Calculated results with some random noise added

InGaZnO4, mobile interstitial Fe with charge +2, ordered crystalline, unpaired electrons: 4; approximate r2SCAN; migration energy (along [0 1 0]): 0.63 eV
β-Ga2O3 [C2/m], nearest-neighbor pair of an extra, interstitial Li atom and N at an O site; approximate HSE06; binding energy (positive if they attract) (N_O(-1) + Li_i(+1) → N_O–Li_i(0)): 0.27 eV
zinc-blende ZnSe, missing Zn atom paired with a H interstitial; approximate HSE06; fixed-charge binding energy (q = -1): 2.02 eV
monoclinic HfO2, 1NN complex of substitutional Lu on the Hf site with W at a site normally held by Hf; approximate HSE06; energy lowering upon pairing, Lu_Hf(-1) + W_Hf(+2) → Lu_Hf–W_Hf(+1): 0.78 eV
MgO [Fm-3m], N atom occupying an O site next to Sc replacing a Mg atom; approximate HSE06; binding energy with the Fermi level at mid-gap: 0.44 eV
InP, Sn_i carrying total charge +2, zinc-blende; approximate HSE06; hopping barrier for long-range diffusion (in all three dimensions): 1 eV
La2O3 [P-3m1], mobile interstitial B, q = -1, hexagonal, unpaired electrons: 2; approximate r2SCAN (remark: If the spin changes on the way, to 0 unpaired electrons, the barrier in r2SCAN could be as low as 1.32 eV; If the spin changes on the way, to 0 unpaired electrons, the barrier in HSE06 could be as low as 1.39 eV); long-range migration barrier (within the (0 0 1) plane): 1.78 eV
bixbyite Y2O3, Hf substituting for Y directly beside one Hf atom in place of a host Y atom; approximate HSE06; association energy for Hf_Y(+1) + Hf_Y(+1) → Hf_Y–Hf_Y(+2): -0.35 eV